Surrogate-model predictions

crystal; space group; case; method; remark; result
beta-gallia; C2/m; pair made of a Mo atom occupying a Ga lattice site and the vanadium interstitial; estimated HSE06 hybrid DFT; -; Eb ((Mo(Ga)-vanadium(i))^{×} formed from Mo(Ga)^{×} + vanadium(i)^{×}, positive means attraction) 0.7 eV
α-quartz SiO2; -; Si monovacancy immediately neighbouring Al substituting for Si; estimated HSE06; -; complex binding energy, Al_Si(-1) + v_Si(-4) → Al_Si–v_Si(-5) -2.17 eV
4H-SiC; -; phosphorus replacing a carbon atom beside gold on the silicon site; estimated HSE06; -; binding energy associated with Au_Si(-1) + P_C(+1) → Au_Si–P_C(0) 1.2 eV
monoclinic HfO2; -; 1NN complex of a single Ba atom replacing Hf with P at a site normally held by Hf; surrogate HSE06; -; binding energy associated with Ba_Hf(+1) + P_Hf(+1) → Ba_Hf–P_Hf(+2) 1.38 eV
α-Al2O3; -; nitrogen on the oxygen site next to a Ni_Al substitution; ML-HSE06; shallow levels aren't counted; transition level above valence band (-1/-2) 3.75 eV
monoclinic ZrO2; P21/c; W on Zr's site next to interstitial N; ML-HSE06; -; energy gain upon W_Zr(-1) + N_i(-2) → W_Zr–N_i(-3) 0.17 eV